## Pm-3m ErMg(100) on top of I-42d copper aluminum ditelluride (110)
ML-r²SCAN+rVV10 results
remark: this method failed a lab check
work of separation: 2.1 J/m²

## ruthenium(0001)/monolayer α-In2Se3 (tetrahedral indium down)
ML-r²SCAN+rVV10 with HSE06 band edges results
remark: this method failed a lab check
electron barrier: 0.1 eV

## In0.75Al0.25As0.9375P0.0625/Al0.1875In0.8125P on a (001) Al0.8125Ga0.1875Sb substrate
ML-HSE06 with spin–orbit coupling results
remark: this method failed a lab check
hole barrier from the first layer into the second: 0.2 eV

## K2UO4 (space group I4/mmm), Cl on O's site
ML-r²SCAN with HSE06 band edges results
remark: further charges may be stable
transition level above valence band (+1/0): 2.3 eV